Machine-learning estimates, not calculations

We ran ML-estimated HSE06 on La on Mo's site next to a vacancy of Mo in 2H-MoS2 (space group P63/mmc) and found that its pair binding energy (La_Mo^0 + V_Mo^0 -> (La_Mo-V_Mo)^0, energy released on pairing) is 2.28 eV.
When the Ag_Si-Li_i complex in alpha-quartz SiO2 is calculated with ML-predicted HSE06, the pair binding energy (EF at the VBM, energy released on pairing) is 0.18 eV.
We ran ML-HSE06 on F migration by the vacancy mechanism in InGaAs2 (space group P-4m2) (ordered zinc-blende, on As's site, paired with a vacancy of As, charge -1) and found that its migration barrier is 2.52 eV.
We ran estimated HSE06 on the Cl_Si-Ge_Si complex in Si and found that its pair binding energy (Cl_Si^1+ + Ge_Si^0 -> (Cl_Si-Ge_Si)^1+, energy released on pairing) is 0.33 eV.
We ran ML-HSE06 on Ga migration by the interstitial mechanism in LiTaO3 (space group R3c) (rhombohedral, charge +3) and found that its migration barrier is 2.04 eV.
We ran ML-predicted r2SCAN on Pd diffusing interstitially in polar orthorhombic HfO2 (space group Pca2_1) (charge state +2) and found that its migration barrier is 2.18 eV.
When the Be_i-Li_i complex in GaAs is calculated with surrogate HSE06, the pair binding energy (neutral pair from neutral constituents, energy released on pairing) is 0.35 eV.
We ran estimated r2SCAN on Al diffusing interstitially in zincblende ZnS (space group F-43m) (charge state +1) and found that its migration barrier is 1.07 eV.
When Bi diffusing interstitially in cuprite Cu2O (space group Pn-3m) (charge state +5) is calculated with ML-predicted HSE06, the migration barrier is 1.31 eV.
When the C_Zr-Y_Zr complex in zircon (ZrSiO4) is calculated with estimated HSE06, the pair binding energy (C_Zr^2+ + Y_Zr^0 -> (C_Zr-Y_Zr)^2+, energy released on pairing) is 1.13 eV.
We ran ML-estimated HSE06 on B on C's site next to interstitial vanadium (V, which isn't a vacancy) in C (space group Fd-3m) and found that its pair binding energy (B_C^1- + vanadium_i^0 -> (B_C-vanadium_i)^1-, energy released on pairing) is 0.39 eV.
When Bi diffusing interstitially in CdTe (charge state +1) is calculated with surrogate r2SCAN, the migration barrier is 0.77 eV.
We ran ML-predicted HSE06 on the S_O-Ni_i complex in monoclinic Ga2O3 (remark: shallow levels aren't counted) and found that its (6+/4+) CTL above the VBM is 0.64 eV.
When Hf diffusing interstitially in rutile SnO2 (space group P4_2/mnm) (charge state +2) is calculated with ML-r2SCAN, the migration barrier is 1.79 eV.
We ran ML-HSE06 on the Sb_Y-Zr_Y complex in cubic Y2O3 and found that its pair binding energy (neutral pair from neutral constituents, energy released on pairing) is 0.78 eV.
When the La_Ga-Ta_Zn complex in InGaZnO4 (space group P2/m) (ordered alloy phase) is calculated with ML-predicted HSE06, the pair binding energy (La_Ga^0 + Ta_Zn^2+ -> (La_Ga-Ta_Zn)^2+, energy released on pairing) is 0.19 eV.
When the Al_In-Ba_In complex in InP is calculated with ML-predicted HSE06, the pair binding energy (Al_In^0 + Ba_In^1+ -> (Al_In-Ba_In)^1+, energy released on pairing) is 0.32 eV.
When As on C's site next to Au on Si's site in 4H-SiC (space group P63mc) is calculated with ML-predicted HSE06, the pair binding energy (EF at the VBM, energy released on pairing) is 0.54 eV.
When W on Al's site next to a vacancy of O in alpha-Al2O3 (space group R-3c) is calculated with estimated HSE06, the pair binding energy (W_Al^1+ + V_O^0 -> (W_Al-V_O)^1+, energy released on pairing) is 1.54 eV.
When the Al_Zr-Zn_Zr complex in baddeleyite (ZrO2) is calculated with ML-HSE06 (remark: shallow levels aren't counted), the (1−/3−) CTL above the VBM is 1.79 eV.
When Ag on Sc's site next to interstitial Cu in cubic Sc2O3 (space group Ia-3) is calculated with estimated HSE06 (remark: shallow levels aren't counted), the (3+/2+) CTL above the VBM is 0.24 eV.
When Hf on Ge's site next to Mg on Ge's site in rutile GeO2 (space group P42/mnm) is calculated with ML-HSE06 (remark: shallow levels aren't counted), the (0/1−) CTL above the VBM is 0.93 eV.
We ran ML-predicted HSE06 on S on O's site next to Sc on Hf's site in HfZrO4 (space group Pc) (an ordered alloy) (remark: shallow levels aren't counted) and found that its (3+/1+) CTL above the VBM is 1.83 eV.
We ran ML-estimated r2SCAN on Re migration by the interstitial mechanism in GaP (space group F-43m) (zinc-blende, charge -1) and found that its migration barrier is 1.15 eV.
When Ti diffusing interstitially in rhombohedral YOF (space group R-3m) (charge state +1) is calculated with estimated r2SCAN, the migration barrier is 2.01 eV.
We ran surrogate HSE06 on the Bi_Ge-Fe_i complex in Ge and found that its pair binding energy (Bi_Ge^1+ + Fe_i^1+ -> (Bi_Ge-Fe_i)^2+, energy released on pairing) is -0.25 eV.
When the Cu_Ga-Y_Ga complex in GaN is calculated with ML-predicted HSE06 (remark: shallow levels aren't counted), the (1−/2−) CTL below the CBM is 1.44 eV.
When Zr diffusing interstitially in bulk 2H-WS2 (space group P6_3/mmc) (charge state +2) is calculated with ML-predicted r2SCAN, the migration barrier is 1.53 eV.
We ran ML-HSE06 on Nb on Si's site next to Sn on Si's site in Si2N2O (space group Cmc21) (remark: shallow levels aren't counted) and found that its (2−/3−) CTL above the VBM is 5.5 eV.
When the W_In-Cr_i complex in c-In2O3 is calculated with ML-HSE06 (remark: shallow levels aren't counted), the (2+/1+) CTL below the CBM is 0.12 eV.
We ran ML-predicted HSE06 on the Ga_Zn-Cl_i complex in ZnO and found that its pair binding energy (EF at midgap, energy released on pairing) is -0.65 eV.
We ran surrogate HSE06 on N on Se's site next to interstitial Mn in 2H-WSe2 (space group P63/mmc) (remark: shallow levels aren't counted) and found that its (1+/0) CTL above the VBM is 1.24 eV.